# Approximate values from a learned model for known or invented materials

- cubic Nb3Mo5(211) surface (Im-3m): ML-DFT-r2SCAN surface energy 3.15 J/m2
- bcc molybdenum, dilute limit of As doping: ML-DFT-r2SCAN heat of solution from its element 0.46 eV
- tetragonal LaMn2Si2B (P4/mmm): ML-DFT-PBEsol phonon-limited resistivity at 300 K 51 μΩ cm
- Mo3Re (Pm-3n): ML-DFT-r2SCAN plasma frequency 5.24 eV
- amorphous Ti-Pb-O (cation ratio Ti:Pb = 67:33): ML-DFT-r2SCAN (remark: a learned potential made the glass) static dielectric constant 29.3
- amorphous Si95B5 oxynitride with 41% N: ML-DFT-r2SCAN (remark: a learned potential made the glass) static dielectric constant 5.52
- Rh3Cu6Ga2 (Im-3m): ML-DFT-r2SCAN plasma frequency 4.35 eV
- amorphous Zr39Y36Al14Ba11 oxide: ML-r2SCAN with HSE06's shift (remark: a learned potential made the glass; this method failed a lab check) estimated Tauc gap 5.32 eV